Surrogate-model predictions

surrogate r2SCAN+rVV10 run on Pbcm PbO(100) on P63/mmc InSe(0001) finished: work of separation = 0.29 J/m²